We used a machine-learned model to estimate what the named method would give for every value below; these are not calculations or measurements. Some random noise has been added.

Entry for one Te atom in place of a host Si atom at the interface that SiGe(110) forms with Ti2Pd3 (remark: an idealized interface): ML-estimated r²SCAN bulk-to-interface segregation energy = -1.6 eV.
Within the ML-estimated HSE06 approximation, the complex binding energy for neutral defects (isolated defects minus complex) for a S atom occupying an O lattice site neighboring a Bi atom occupying an O lattice site in alpha-Al₂O₃ takes the value 0.1 eV.
For the Ca5Si3/Ge(111) heterointerface hosting Mg at a site normally held by Ge (remark: an idealized interface), ML-estimated r²SCAN gives the solute segregation energy (energy with the dopant at its preferred interface site less that with it in the semiconductor) as -0.7 eV.
Entry for the complex formed by a missing N atom and a Ti atom occupying a B lattice site in hexagonal boron nitride: ML-estimated HSE06 Eb (neutral defects, energy cost of separating the pair) = about 3.7 eV.
We report the ML-estimated HSE06 pair binding energy (neutral charge states, negative if unbound) for MoTe2 monolayer with vanadium at a site normally held by Te sitting right next to In occupying one Te site as 1.13 eV.
